Estimates for ideal, clean interfaces

## R-3m LiPb(10-11) on F-43m SiC(100)
estimated r²SCAN+rVV10 results
remark: this method failed a lab check: work of separation
interfacial work of separation: 2.67 J m⁻²

## cubic PdSb2(100)/tetragonal NaMgAs(001)
estimated r²SCAN+rVV10 results
remark: this method failed a lab check: work of separation
interfacial work of separation: 0.49 J m⁻²

## Fddd TiSi2(001) on Cmcm CaAg(010)
estimated r²SCAN+rVV10 results
interfacial work of separation: 1.56 J m⁻²

## tetragonal MnPt(101)/tetragonal LaCuOS(001)
estimated r²SCAN+rVV10 results
remark: this method failed a lab check: work of separation
interfacial work of separation: 1.8 J m⁻²

## hexagonal Ti5Si3(0001)/tetragonal Hf3Ge2(110)
estimated r²SCAN+rVV10 results
interfacial work of separation: 3.49 J m⁻²

## cubic HfIr3(100)/orthorhombic Sr2Si(001)
estimated r²SCAN+rVV10 results
remark: this method failed a lab check: work of separation
interfacial work of separation: 3.27 J m⁻²

## P63/mmc Cd(0001) on Pm-3m PdCu3(111)
estimated r²SCAN+rVV10 results
interfacial work of separation: 2.26 J m⁻²

## monoclinic Hf2Te(001)/cubic Ag(100)
estimated r²SCAN+rVV10 results
interfacial work of separation: 1.42 J m⁻²

## Fd-3m Gd2Ti2O7(100) on Fm-3m CsH(100)
estimated r²SCAN+rVV10 results
interfacial work of separation: 0.67 J m⁻²

## Fd-3m Ge(110) on F-43m CdS(100)
estimated r²SCAN+rVV10 results
interfacial work of separation: 1.42 J m⁻²

## tetragonal Pd4S(100)/cubic LuS(100)
estimated r²SCAN+rVV10 results
interfacial work of separation: 3.14 J m⁻²

## rhombohedral Bi(01-12)/cubic Nb(110)
estimated r²SCAN+rVV10 results
interfacial work of separation: 2.55 J m⁻²

## tetragonal Mo5Si3(101)/rhombohedral GaF3(01-12)
estimated r²SCAN+rVV10 results
remark: this method failed a lab check: work of separation
interfacial work of separation: 1.31 J m⁻²

## Tl(0001) on BaF2(111) (fluorite structure)
estimated r²SCAN+rVV10 results
remark: this method failed a lab check: a work of adhesion's change between two substrates
interfacial work of separation: 0.36 J m⁻²

## hexagonal Hf(0001)/hexagonal CdSe(10-10)
estimated r²SCAN+rVV10 results
remark: this method failed a lab check: work of separation
interfacial work of separation: 2.01 J m⁻²

## orthorhombic SrNbO3(010)/cubic SrTiO3(100)
estimated r²SCAN+rVV10 results
remark: this method failed a lab check: work of separation
interfacial work of separation: 3.31 J m⁻²